Machine-learning estimates, not calculations

The Re_Mg–V_Mg complex in the -2 charge state in MgO in Fm-3m (rock-salt) was studied in estimated r2SCAN, where its migration barrier equals 2.59 eV.